Neural-network predictions for known or invented materials:

Compound & Symmetry & Method & Result \\
\hline
Cu2CdGeS4 & Pc & ML-r²SCAN & r2SCAN-BTE orientationally averaged lattice thermal conductivity at 300 K in the isotopically pure limit 3.9 W/(m K) \\
Te8MoWO10F40 & P-1 & ML-r2SCAN+rVV10 & conduction-band effective mass 11.7 mₑ \\